Machine-learning estimates, not calculations

Crystal & Method & Remark & Work of separation W$_{sep}$ [J m⁻²] \\
\hline
trigonal Ti$_{3}$O(10-10) covered by tetragonal NbAs(001) & surrogate r2SCAN+rVV10 & - & 5.13 \\
P63/mcm Y5Ge3(10-10) on R-3m NaScO2(0001) & surrogate r2SCAN+rVV10 & this method failed a lab check: work of separation & 0.54 \\
tetragonal CrO$_{2}$(100) covered by cubic NdZn(100) & surrogate r2SCAN+rVV10 & - & 3.81 \\
P63/mmc Zn(0001) on P63/mmc Al5C3N(0001) & surrogate r2SCAN+rVV10 & this method failed a lab check: work of separation & 0.95 \\
orthorhombic PdSi(101) covered by hexagonal Co(0001) & surrogate r2SCAN+rVV10 & - & 3.45 \\
tetragonal TmOI(001) covered by cubic Ag(100) & surrogate r2SCAN+rVV10 & this method failed a lab check: work of separation & 0.56 \\
rhombohedral SrCN$_{2}$(01-12) covered by orthorhombic AuSn$_{4}$(010) & surrogate r2SCAN+rVV10 & this method failed a lab check: work of separation & 0.46 \\
Pnma SrRuO3(100) on I41/amd Sn(100) & surrogate r2SCAN+rVV10 & - & 1.45 \\
tetragonal CaHCl(001) covered by hexagonal Zr$_{5}$Si$_{3}$(10-10) & surrogate r2SCAN+rVV10 & this method failed a lab check: work of separation & 0.74 \\
orthorhombic Sr$_{2}$Si(001) covered by hexagonal Ru(10-10) & surrogate r2SCAN+rVV10 & this method failed a lab check: work of separation & 2.77 \\
Cmcm TiSi2(010) on Fd-3m Ca2Nb2O7(110) & surrogate r2SCAN+rVV10 & this method failed a lab check: work of separation & 1.85 \\
cubic ErSb(100) covered by tetragonal Sr$_{2}$Nb$_{5}$O$_{9}$(001) & surrogate r2SCAN+rVV10 & - & 1.73 \\
cubic SrHg(111) covered by hexagonal La(0001) & surrogate r2SCAN+rVV10 & - & 1.53 \\
Fm-3m Ca(110) on R-3m KErTe2(10-14) & surrogate r2SCAN+rVV10 & this method failed a lab check: work of separation & 0.94 \\
rhombohedral CuInO$_{2}$(01-12) covered by monoclinic TaAs$_{2}$(20-1) & surrogate r2SCAN+rVV10 & this method failed a lab check: work of separation & 1.14 \\
rhombohedral LiPb(11-20) covered by tetragonal BaNb$_{7}$O$_{9}$(001) & surrogate r2SCAN+rVV10 & - & 1.03 \\
rhombohedral InF$_{3}$(10-14) covered by hexagonal YB$_{2}$(10-10) & surrogate r2SCAN+rVV10 & this method failed a lab check: work of separation & 3.87 \\
hexagonal Hf$_{5}$Ge$_{3}$(10-10) covered by cubic NdPt$_{2}$(100) & surrogate r2SCAN+rVV10 & - & 3.8 \\
Be(0001) deposited on SrO-terminated SrTiO$_{3}$(001) & surrogate r2SCAN+rVV10 & this method failed a lab check: a work of adhesion's change between two substrates & 1.04 \\
Cmcm VB(001) on P63/mmc Ti2AlN(0001) & surrogate r2SCAN+rVV10 & - & 5.1 \\
Pnma SrRuO3(010) on I41/amd Sn(100) & surrogate r2SCAN+rVV10 & - & 1.77 \\
Mg(0001) deposited on V-terminated VB$_{2}$(0001) & surrogate r2SCAN+rVV10 & this method has passed no lab check, and failed one on pairs that react & 2.87 \\
trigonal TiSe$_{2}$(0001) covered by hexagonal Hf(10-10) & surrogate r2SCAN+rVV10 & - & 2.31 \\
hexagonal BN(0001) covered by cubic Co(100) & surrogate r2SCAN+rVV10 & this method failed a lab check: work of separation & 0.39 \\